Output of a DFT surrogate for known or invented materials:

Nb4N5/4H-SiC (0001) / ML-r²SCAN / interface energy 0.65 J/m²
Nb5Si3/GaN (10-10) / ML-r²SCAN / interface energy 1.86 J/m²
Ni3Sn4/SiGe (110) / ML-r²SCAN / interface energy 0.75 J/m²
LaRh3 on ZnS(110) / ML-r²SCAN / interface energy -0.61 J/m²
TiAl2/AlN (000-1) / ML-r²SCAN / interface energy 1.96 J/m²
TiFe/GaSb (110) / ML-r²SCAN / interface energy 0.85 J/m²
ErBi/CdSe (000-1) / ML-r²SCAN / interface energy -1.10 J/m²
Ta2Si/α-Ga2O3 (0001) / ML-r²SCAN / interface energy -1.01 J/m²
Er3Si5/InAlAs2 (001) / ML-r²SCAN / interface energy 0.06 J/m²
Fe2B/ZnSe (110) / ML-r²SCAN / interface energy 2.68 J/m²
YS/InAlAs2 (110) / ML-r²SCAN / interface energy 0.28 J/m²
V4As3 on GaSb(001) / ML-r²SCAN / interface energy 1.11 J/m²
TiTe/N-terminated diamond (110) / ML-r²SCAN / interface energy 4.13 J/m²
RhTe2/Si (111), with Y segregation / ML-r²SCAN / interface energy -0.23 J/m²
Mg2La/CdTe (001) / ML-r²SCAN / interface energy -1.26 J/m²
YAg/InAlAs2 (001) / ML-r²SCAN / interface energy -1.21 J/m²
VNi3/In2AsP (001) / ML-r²SCAN / interface energy 0.57 J/m²
ScIr on GaN(000-1) / ML-r²SCAN / interface energy 1.39 J/m²
Hf5Si3/3C-SiC (100) / ML-r²SCAN / interface energy 1.95 J/m²
Au5Sn/Ge (110) / ML-r²SCAN / interface energy 0.37 J/m²
LuSi/BeTe (110) / ML-r²SCAN / interface energy -0.15 J/m²
NbRh on BAs(001) / ML-r²SCAN / interface energy 0.76 J/m²
Lu/diamond (110) / ML-r²SCAN / interface energy 2.49 J/m²
AuIn2 on 4H-SiC(0001) / ML-r²SCAN / interface energy 1.94 J/m²